## TbPd2Ga [Pnma]
ML-r²SCAN results
plasma energy ħω_p: 3.35 eV

## Sn2CoIr2AgZn2 [P-4m2]
ML-r²SCAN results
plasma energy ħω_p: 4.72 eV

## La2HgP4 [P-4m2]
ML-r²SCAN results
plasma energy ħω_p: 4.12 eV

## AlGa3 [R-3m]
ML-r2SCAN, from the Fermi surface results
average plasma frequency: 9.27 eV

## Hf6BO12 [R-3]
ML-r²SCAN results
plasma energy ħω_p: 1.29 eV

## Ca2Co7C4 [Pmn21]
ML-r²SCAN results
plasma energy ħω_p: 1.42 eV

## La2Fe2Ga [Immm]
ML-r²SCAN results
plasma energy ħω_p: 2.31 eV

## Sr3AcMn2Ni4Pt2O17 [P21/m]
ML-r2SCAN+U results
plasma energy ħω_p: 1.24 eV

## Nb2Fe4In3 [P-3m1]
ML-r²SCAN results
plasma energy ħω_p: 2.39 eV

## Ca3Zn4P2 [P6322]
ML-r²SCAN results
plasma energy ħω_p: 2.68 eV

## Ag3Bi2SnSe6 [C2/m]
ML-r²SCAN results
plasma energy ħω_p: 2.63 eV

## Dy2Ni2Pb [P4/mbm]
ML-r²SCAN results
plasma energy ħω_p: 4.21 eV

## Cu3Sn [Cmmm]
ML-r²SCAN results
plasma energy ħω_p: 7.83 eV

## Fe4CoAl [P4/mmm]
ML-r²SCAN results
plasma energy ħω_p: 5.03 eV

## Ba2IrAuN [P4/mmm]
ML-r2SCAN+rVV10 results
plasma energy ħω_p: 4.51 eV

## SrZn2Al [Pmma]
ML-r²SCAN results
plasma energy ħω_p: 4.92 eV